Estimates, from a fitted model

Columns: ML-estimated Debye temperature [kelvin]; ML-estimated coefficient of linear thermal expansion [ppm/°C]
In3KTe5 132 18
TbSe5 175 16
BiNiCa2 217 20
AgB2 531 9
NbSc3I14 121 27
NPTe3 171 18
Al20V2Ho 458 15
Cu2AlC 430 12